ML-r2SCAN+rVV10 gives Au(001) on rutile-type GeO2(101) (remark: this method failed a lab check) an interface separation energy of 0.93 J/m².